Neither calculated nor measured, every value below is a machine-learned model's estimate of what the named method would find. Some random noise has been added.

When a single As atom replacing Ge at the interface that Ge(001) forms with Y (remark: an idealized interface) is treated with estimated r2SCAN, the segregation energy (final minus initial energy as the dopant leaves the semiconductor interior for the best interface site) is -1.3 eV.
Note on a substitutional C atom located at the Si(111)/TiCu2Al boundary (remark: an idealized interface): bulk-to-interface segregation energy with estimated r2SCAN is -0.83 eV.
The estimated r2SCAN value of the interface segregation energy (referenced to the dopant inside the semiconductor, negative if the best interface site attracts it) for one C atom in an interstitial position in the interfacial region of Ir2Si (Co2Si type)/Ge(110) (remark: an idealized interface) is -2.8 eV.
We consider the Hf_i defect placed at the amorphous PrYO3-on-Ge(001) interface (remark: an idealized interface; a learned potential made the glass), for which the estimated r2SCAN interface segregation energy is -4.38 eV.
The estimated r2SCAN functional places the interface segregation energy (lowest-energy interface site minus semiconductor bulk site) for the VGe2 (CrSi2 type)/Ge(110) heterointerface hosting an extra Co atom between lattice sites (remark: an idealized interface) at -1.82 eV.
Estimated r2SCAN segregation energy (minimum dopant energy over interface sites minus its energy within the semiconductor) for one Sb atom in place of a host Si atom at the boundary between SiGe(001) and a film of MnSi (remark: an idealized interface): -0.5 eV.
Note on Be at a site normally held by Ge at the boundary between Ge(110) and a film of Na (bcc) (remark: an idealized interface): segregation energy (minimum dopant energy over interface sites minus its energy within the semiconductor) with estimated r2SCAN is -0.5 eV.
In the case of Zn on a host lattice site at the interface between ZrIr2 and Si(001) (remark: an idealized interface), the interfacial dopant segregation energy from estimated r2SCAN is -1.77 eV.
This section concerns Zr at an interstitial site at the plane of contact between La3In and Si(001) (remark: an idealized interface), whose interfacial segregation energy (energy at the preferred interface site, taking the semiconductor interior as zero) in estimated r2SCAN is about -1.9 eV.
In this work, the best-site segregation energy for Ru at an interstitial site at the amorphous Ta0.7La0.3O2.2/Si(001) interface (remark: an idealized interface; a learned potential made the glass) at the estimated r2SCAN level is -0.5 eV.
We report the estimated r2SCAN energy of segregation (dopant at the optimal interface site minus dopant in the semiconductor) for C at a site normally held by Si at the Si(110) face beneath a layer of PdSi (remark: an idealized interface) as -0.8 eV.
Evaluating the dopant segregation energy (positive if the dopant prefers the semiconductor interior to every interface site) for one W atom in an interstitial position at the Ti3Cu4/Si(110) interface (remark: an idealized interface) with estimated r2SCAN gives -3.4 eV.
For amorphous Al0.6Hf0.4O1.7 on SiGe(001) with C at a site normally held by Si at the interface (remark: an idealized interface; a learned potential made the glass), the estimated r2SCAN interface segregation energy (lowest-energy interface site minus semiconductor bulk site) is about -1.1 eV.
The segregation energy (best interface site versus semiconductor bulk, negative values favour pile-up) that estimated r2SCAN assigns to an interface between amorphous Al0.8Y0.2O1.5 and Ge(001) containing the Ti interstitial (remark: an idealized interface; a learned potential made the glass) is -3.5 eV.
